According to ML-r2SCAN+rVV10, Fe(110) on Ta$_{2}$Si(101) (remark: this method failed a lab check) has an ideal work of separation of 4.51 J/m2.
At the ML-r2SCAN+rVV10 level, CuZn(110) on MgAl2O4(001) (spinel structure) (remark: this method failed a lab check) shows an ideal work of separation of 0.58 J/m2.
According to ML-r2SCAN+rVV10, Cu(001) on Y$_{2}$Si$_{2}$O$_{7}$(110) (remark: this method failed a lab check) has an ideal work of separation of 0.96 J/m2.
According to ML-r2SCAN+rVV10, La(001) on ZnO(11$\bar{2}$0) (remark: this method failed a lab check) has an ideal work of separation of 2.48 J/m2.
At the ML-r2SCAN+rVV10 level, K(110) on ZnF$_{2}$(100) (remark: this method failed a lab check) shows an ideal work of separation of 0.89 J/m2.
According to ML-r2SCAN+rVV10, Al(001) on LaGaO$_{3}$(120) (remark: this method failed a lab check) has an ideal work of separation of 1.43 J/m2.
At the ML-r2SCAN+rVV10 level, Cu$_{3}$Au(111) on C54-type TiSi$_{2}$(111) (remark: this method failed a lab check) shows an ideal work of separation of 2.50 J/m2.
According to ML-r2SCAN+rVV10, Ta(110) on Pd$_{2}$Si(11$\bar{2}$1) (remark: this method failed a lab check) has an ideal work of separation of 4.11 J/m2.
At the ML-r2SCAN+rVV10 level, CuAu(101) on LaAlO$_{3}$(10$\bar{1}$4) (remark: this method failed a lab check) shows an ideal work of separation of 1.01 J/m2.
According to ML-r2SCAN+rVV10, Zr(0001) on VB(101) (remark: this method failed a lab check) has an ideal work of separation of 4.45 J/m2.
At the ML-r2SCAN+rVV10 level, RuAl(110) on Pd$_{2}$Si(10$\bar{1}$1) (remark: this method failed a lab check) shows an ideal work of separation of 3.18 J/m2.
At the ML-r2SCAN+rVV10 level, NiAl(110) on MgCO$_{3}$(10$\bar{1}$4) (remark: this method failed a lab check) shows an ideal work of separation of 0.41 J/m2.
According to ML-r2SCAN+rVV10, CuAu(101) on Ta-terminated tungsten carbide-type TaN(10$\bar{1}$1) (remark: this method failed a lab check) has an ideal work of separation of 3.59 J/m2.
At the ML-r2SCAN+rVV10 level, Ba(110) on ZnWO$_{4}$(010) (remark: this method failed a lab check) shows an ideal work of separation of 1.55 J/m2.
According to ML-r2SCAN+rVV10, V(110) on Mo$_{2}$B(101) (remark: this method failed a lab check) has an ideal work of separation of 5.43 J/m2.
According to ML-r2SCAN+rVV10, Fe(110) on CoSi(001) (remark: this method failed a lab check) has an ideal work of separation of 4.13 J/m2.